Estimated by a model fitted to DFT

According to surrogate HSE06 hybrid DFT, migration of the Cr interstitial in monoclinic ZrO2 (q = 0) has a migration barrier of 2.37 eV.